Estimated by a model fitted to DFT

- monoclinic Ga2O3, defect pair of an interstitial Li atom and a F substitutional on O: ML-estimated HSE binding energy (positive if they attract) (between neutral defects) -0.39 eV
- Si, defect pair of Pd at a substitutional site and Ge at a substitutional site: estimated HSE binding energy (positive if they attract) (between neutral defects) 0.1 eV
- GaN, defect pair of a Mo substitutional on Ga and a Ge substitutional on Ga: ML-predicted HSE binding energy (positive if they attract) (between neutral defects) 0.06 eV
- baddeleyite (ZrO2), defect pair of an interstitial Mn atom and a Ca substitutional on Zr: surrogate HSE binding energy (positive if they attract) (Ca_Zr(-2) + Mn_i(+2) → Ca_Zr–Mn_i(0)) 1.31 eV
- monoclinic HfO2 (P2_1/c, monoclinic), defect pair of an interstitial Ni atom and a Ba substitutional on Hf: surrogate HSE binding energy (positive if they attract) (Ba_Hf(0) + Ni_i(+3) → Ba_Hf–Ni_i(+3)) 0.35 eV
- zinc-blende SiGe, defect pair of a H substitutional on Ge and an As substitutional on Si, ordered alloy phase: ML-estimated HSE (remark: shallow levels aren't counted) transition level above valence band (0/-1) 0.89 eV
- 3C-SiC (F-43m), Be on Si's site next to La on Si's site: ML-estimated HSE binding energy (positive if they attract) (Be_Si(0) + La_Si(+1) → Be_Si–La_Si(+1)) 1.56 eV
- ZnTe (F-43m), S on Te's site next to interstitial O: ML-HSE binding energy (positive if they attract) (between neutral defects) 0.39 eV
- SrTiO3 (I4/mcm), As migration by the interstitial mechanism, tetragonal, charge +5: estimated r²SCAN migration barrier 2.42 eV
- ZnSe, migration of the Mn interstitial, q = 0: ML-r²SCAN migration barrier 0.45 eV
- alpha-Al2O3 (R-3c, rhombohedral), defect pair of an interstitial Be atom and a Mn substitutional on Al: ML-estimated HSE (remark: shallow levels aren't counted) transition level above valence band (-1/-2) 7.32 eV
- HfZrO4 (Pc, monoclinic), defect pair of an interstitial Cr atom and a C substitutional on Hf, ordered alloy phase: ML-HSE binding energy (positive if they attract) (C_Hf(-4) + Cr_i(-1) → C_Hf–Cr_i(-5)) 2.22 eV
- GaP, defect pair of the Ga vacancy and antisite P on the Ga sublattice: ML-estimated HSE (remark: shallow levels aren't counted) transition level above valence band (-1/-2) 1.84 eV
- rutile SnO2 (P4_2/mnm, tetragonal), defect pair of a Mn substitutional on Sn and a Cl substitutional on O: surrogate HSE binding energy (positive if they attract) (Cl_O(+1) + Mn_Sn(-1) → Cl_O–Mn_Sn(0)) 1.04 eV
- α-quartz GeO2 (P3_121, trigonal), defect pair of an interstitial Cl atom and a Se substitutional on O: estimated HSE binding energy (positive if they attract) (Se_O(0) + Cl_i(-1) → Se_O–Cl_i(-1)) 0.58 eV
- bcc Ta, N–vacancy pair moving on the Ta sublattice: ML-estimated r²SCAN migration barrier 1.34 eV
- zinc-blende InP (F-43m), Hf on In's site next to Nb on In's site: estimated HSE (remark: shallow levels aren't counted) transition level above valence band (+2/+1) 0.68 eV
- hexagonal La2O3, defect pair of an interstitial Mn atom and a C substitutional on La: estimated HSE binding energy (positive if they attract) (between neutral defects) 2.85 eV
- wurtzite AlN (P63mc), Sc on Al's site next to interstitial Na: surrogate HSE binding energy (positive if they attract) (Sc_Al(0) + Na_i(+1) → Sc_Al–Na_i(+1)) 0.17 eV
- zinc-blende ZnS (F-43m, cubic), defect pair of the Zn vacancy and a Ta substitutional on Zn: ML-predicted HSE binding energy (positive if they attract) (between neutral defects) 2.55 eV
- Ge, Mo–vacancy pair moving on the Ge sublattice, q = +1: surrogate HSE migration barrier 1.51 eV
- MgO, defect pair of a Te substitutional on O and a Na substitutional on Mg: ML-HSE binding energy (positive if they attract) (Na_Mg(0) + Te_O(+4) → Na_Mg–Te_O(+4)) 2.35 eV
- CuAu-I ordered InGaAs2 (P-4m2), Hf on Ga's site next to Sn on In's site, an ordered alloy: surrogate HSE binding energy (positive if they attract) (Fermi level at mid-gap) -0.25 eV
- fluorite CaF2, defect pair of an O substitutional on F and a Cu substitutional on Ca: estimated HSE binding energy (positive if they attract) (Cu_Ca(-1) + O_F(0) → Cu_Ca–O_F(-1)) 0.85 eV
- bixbyite In2O3 (Ia-3, cubic), defect pair of the In vacancy and a Ni substitutional on In: surrogate HSE binding energy (positive if they attract) (Ni_In(0) + v_In(0) → Ni_In–v_In(0)) 0.83 eV
- cubic Y2O3 (Ia-3, cubic), defect pair of a Fe substitutional on Y and an As substitutional on O: estimated HSE binding energy (positive if they attract) (As_O(-1) + Fe_Y(-1) → As_O–Fe_Y(-2)) 0.81 eV
- α-SnO, defect pair of a Si substitutional on O and a Be substitutional on Sn: surrogate HSE (remark: shallow levels aren't counted) transition level above valence band (+3/+2) 0.41 eV
- β-Si3N4 (P6_3/m, hexagonal), defect pair of a Zr substitutional on Si and a Se substitutional on N: ML-estimated HSE binding energy (positive if they attract) (between neutral defects) 1.58 eV
- Cu2O (Pn-3m, cubic), defect pair of the Cu vacancy and a Cd substitutional on Cu: estimated HSE binding energy (positive if they attract) (Fermi level at the conduction band's bottom) 0.67 eV
- GaAs, defect pair of a Si substitutional on As and an In substitutional on Ga: surrogate HSE binding energy (positive if they attract) (between neutral defects) -0.04 eV
- CdTe (F-43m), I migration by the vacancy mechanism, zinc-blende, on Te's site, paired with a vacancy of Te, charge +3: surrogate HSE migration barrier 1.27 eV
- rhombohedral perovskite LaAlO3, defect pair of a P substitutional on La and a Ge substitutional on Al: ML-estimated HSE binding energy (positive if they attract) (Ge_Al(0) + P_La(-3) + e⁻ → Ge_Al–P_La(-4)) 0.96 eV